crystal, theory, result
P4_2/mnm MgF2(110) on Pbcm CaNb2O4(011), ML-r2SCAN+rVV10 with HSE06 band edges, valence band offset ΔE_v (positive if lower in CaNb2O4) -6.9 eV
R-3m NaLuS2(10-14) on Fd-3m Y2Hf2O7(100), ML-r2SCAN+rVV10 with HSE06 band edges, valence band offset ΔE_v (positive if lower in Y2Hf2O7) 1.1 eV
P4_2/mnm TiO2(100) on R-3m GaGeTe(0001), ML-r2SCAN+rVV10 with HSE06 band edges, valence band offset ΔE_v (positive if lower in GaGeTe) -3.1 eV
P4/nmm SrTiN2(001) on Fm-3m LaP(100), ML-r2SCAN+rVV10 with HSE06 band edges, valence band offset ΔE_v (positive if lower in LaP) -0.8 eV
P-3m1 SnS2(0001) on I-42d CuInSe2(110), ML-r2SCAN+rVV10 with HSE06 band edges, valence band offset ΔE_v (positive if lower in CuInSe2) -1.6 eV
P4_2/mnm SnO2(100) on I-42d AgGaS2(110), ML-r2SCAN+rVV10 with HSE06 band edges, valence band offset ΔE_v (positive if lower in AgGaS2) -2.4 eV
P4/n SrBr2(110) on P4bm Ba2TiSi2O8(100), ML-r2SCAN+rVV10 with HSE06 band edges, valence band offset ΔE_v (positive if lower in Ba2TiSi2O8) 1.4 eV
Pnma BaI2(001) on Pm-3m BaZrO3(100), ML-r2SCAN+rVV10 with HSE06 band edges, valence band offset ΔE_v (positive if lower in BaZrO3) 1.4 eV